Predictions of a model fitted to DFT for known or invented materials (not calculations):

Within ML-r2SCAN+rVV10, melt-quenched amorphous 43ZrO2-37TiO2-14HfO2-6SiO2 (mol%) (remark: a learned potential made the glass) is found to have a density of 5.3 g/cm³. a cubic YN(100)/tetragonal TeO2(110) stack was studied in ML-r2SCAN+rVV10 (remark: this method failed a lab check), where its work of separation equals 1.2 J/m². Within ML-r2SCAN with hybrid band edges, amorphous Ti2Sc2O7 on Si (remark: a learned potential made the glass; this method failed a lab check) is found to have an electron barrier of 0.5 eV. Co2Ni3Ag5Po8Se12 in Pmmm was studied in ML-r²SCAN, where its shear modulus equals 22 GPa. Within ML-r²SCAN, lithium zinc arsenide (LiZnAs) in P4/nmm is found to have a formation energy of -0.6 eV per atom. A dilute Se solute in zirconium (Zr) in P6_3/mmc was studied in ML-r²SCAN, where its heat of solution from its element equals -1.2 eV. crystalline Mo3Rh on amorphous SiO2 was studied in ML-r²SCAN (remark: a learned potential made the glass; this method failed a lab check), where its effective work function equals 4.3 eV. Within ML-r2SCANh, LaNdW2N6 in P21/m is found to have a static dielectric constant of 20. Nd2Ir9B6 in P6/mmm was studied in ML-r²SCAN, where its plasma energy in r2SCAN equals 3.9 eV. Within ML-r2SCAN+rVV10, the Ca2MgAg2Bi2Sb3 (01-18) surface in R-3m is found to have a surface energy of 0.6 J/m². K2SrHg2Te3 in P312 (at 300 K) was studied in ML-r2SCAN+rVV10, where its isotopically pure lattice thermal conductivity equals 0.5 W/(m K). Within ML-r²SCAN, SrZrNSF in Pmmn is found to have a bulk modulus of 90 GPa. Within an ML model of a dielectric-dependent hybrid + SOC, KNb0.75Sb0.25O3/BaTi0.75Ge0.25O3 on CaZr0.5Ge0.5O3(001) (remark: this method failed a lab check) is found to have a hole barrier from the first layer into the second of -0.5 eV. Within ML-HSE, ScIn7O12 in C2/c is found to have an electronic permittivity of 4.0. ZnAl6Si2 in C2/m was studied in ML-r²SCAN, where its shear modulus equals 29 GPa. PdHg in P4/mmm was studied in ML-r²SCAN, where its plasma frequency equals 6.9 eV. Within ML-HSE06 + SOC, the junction between GaAsSb (6.25% Sb) and Al0.75Ga0.25As0.875Sb0.125, (001) orientation, at the in-plane lattice constant of GaAs (remark: this method failed a lab check) is found to have an electron barrier from the first layer into the second of 0.2 eV. Fd-3m YNi2(100) on Fm-3m GeTe(110) was studied in ML-r2SCAN+rVV10 (remark: this method failed a lab check), where its work of separation equals 2.6 J/m². Within ML-DD-RSH-CAM, W on Ta's site in Sr2TaN3 in C2/c (remark: further charges may be stable) is found to have a transition level above valence band (0/-1) of 3.6 eV. Within ML-r2SCAN+rVV10 with HSE06 band edges, a Cd(0001)/α-silicon nitride-structured Si3N4(10−10) stack is found to have an electron barrier of 3.9 eV. Ag2AlSbSe4 in P1 was studied in ML-r2SCAN+rVV10, where its shear modulus equals 11 GPa. A P monovacancy (V_P) in Ca3Ge8P14 in P2_1/c was studied in ML-HSE (remark: further charges may be stable), where its transition level above valence band (0/-1) equals 0.7 eV. Within ML-HSE06+D3, AgCuMgSiTe4 in I-4 is found to have a formation energy of -0.3 eV per atom. MgSiO3 in Ibam (temperature: 300) was studied in ML-r²SCAN, where its mean lattice thermal conductivity with one isotope of each element at 300 K by the Boltzmann equation in r2SCAN equals 10 W/(m K). An In substitutional on Cd (In_Cd) in ordered CdTe0.25Se0.5S0.25 in I-42m was studied in ML-r2SCAN+rVV10 with HSE06 band edges (remark: further charges may be stable), where its transition level above valence band (+1/0) equals 1.5 eV. melt-quenched amorphous 86.9ZrO2-4.7Li2O-8.4SiO2 (mol%) was studied in ML-r2SCAN+rVV10 (remark: a learned potential made the glass), where its density equals 5.1 g/cm³. Cr7In4WO8 in I4/mmm was studied in ML-r²SCAN, where its bulk modulus equals 110 GPa. O vacancy in La2MgZnP2O2 in P21/c was studied in ML-r2SCAN with HSE06 band edges (remark: further charges may be stable), where its transition level above valence band (+1/0) equals 1.5 eV. The O self-interstitial (O_i) in CaTa2Cd2SO11 in R-3 was studied in ML-HSE (remark: further charges may be stable), where its transition level above valence band (+1/0) equals 1.1 eV. amorphous Ge11S89 was studied in ML-r2SCAN with HSE06's shift (remark: a learned potential made the glass; this method failed a lab check), where its predicted Tauc gap equals 2.5 eV. the junction between InGaSb (31.25% In) and In0.625Al0.375As0.625Sb0.375, (001) orientation, at the in-plane lattice constant of InAs was studied in ML-HSE06 + SOC (remark: this method failed a lab check), where its electron barrier from the first layer into the second equals -0.2 eV. Within ML-r²SCAN, melt-quenched amorphous Si0.69Sc0.31O1.021N0.55 (remark: a learned potential made the glass) is found to have a predicted gap with tail states of 3.1 eV.